Machine-learning estimates, not calculations

[ML-r2SCAN+rVV10] tetragonal FePd (101) on top of orthorhombic Cs2Se3 (110) (remark: this method failed a lab check: work of separation): work of interfacial separation = 1.11 J m-2
[ML-r2SCAN+rVV10] cubic HoTl (111) on top of α-W (111): work of interfacial separation = 3.46 J m-2